ML estimates for real and hypothetical materials

We ran ML-r2SCAN meta-GGA on the (331) surface of TcIrGa (F-43m) and found that its surface energy per unit area is 1.9 J m⁻².
When amorphous Sb9Ta91 is calculated with ML-r2SCAN with HSE06's shift (remark: a learned potential made the glass; this method failed a lab check), the predicted optical gap E_opt from Tauc extrapolation is 2.7 eV.
When TiCu2Al on Cd2SeTe(110) is calculated with ML-r2SCAN with HSE06 band edges (remark: this method failed a lab check), the barrier height Φ_Bn is -0.3 eV.
We ran ML-r2SCAN meta-GGA on the (041) surface of Bi2TiO5 (Cmcm) and found that its VBM depth below vacuum is 5.7 eV.
We ran ML-r2SCAN+rVV10 on glassy Si0.6H0.29C0.11 (1.992 g/cc) (remark: a learned potential made the glass) and found that its formation energy is 0.2 eV atom⁻¹.
When SrBr2 (strontium bromide) (Pnma) is calculated with ML-HSE06 hybrid DFT, the electronic dielectric constant is 3.2.
When a dilute Ba solute in fcc Mg is calculated with ML-r2SCAN meta-GGA, the enthalpy of dissolution of the solute from its elemental form is 1.5 eV.
We ran ML-DD-RSH-CAM on Ti on P's site in AgHgPS4 (Pc) (remark: further charges may be stable) and found that its transition level ε(0/−1) measured from the VBM is 0.7 eV.
We ran ML-r2SCAN meta-GGA on a neutral missing N atom (v_N) in ZnZrN (zinc zirconium nitride) (I4/mmm) (N-rich) and found that its formation energy is 3.3 eV.
When amorphous Si56La32Ti12 oxynitride with 20% N is calculated with ML-r2SCAN meta-GGA (remark: a learned potential made the glass), the formation energy is -2.8 eV atom⁻¹.
We ran ML-HSE06+D3 on ScInNH2S2Br (P2_1/m) and found that its E_f is -1.0 eV atom⁻¹.
When a F interstitial (F_i) in CuSCN (R3m) (at the defect's most favorable μ limit) is calculated with ML-r2SCAN with HSE06 band edges (remark: further charges may be stable), the ΔH_f (E_F = E_VBM + E_g/2) is 0.4 eV.
When largely disordered ReSc on amorphous Al2O3 with 7 O/nm² between them is calculated with ML-r2SCAN meta-GGA (remark: a learned potential made the glass; this method failed a lab check), the WF_eff is 3.4 eV.
We ran ML-r2SCAN+rVV10 with HSE06 band edges on P63/mmc BN(0001) on I-4 Cu2ZnSnS4(001) and found that its valence-band offset (film minus the substrate) is -1.7 eV.
When AlAsSb (Sb fraction 0.125)/ZnSSe (Se fraction 0.9375), coherently strained to (110)-oriented GaAs is calculated with ML-HSE06 + spin-orbit coupling (remark: this method failed a lab check), the conduction-band offset (second layer minus the first layer) is -0.1 eV.
When a-HfTeOx (Hf:Te = 93:7) is calculated with ML-r2SCAN+rVV10 (remark: a learned potential made the glass), the formation energy is -3.6 eV atom⁻¹.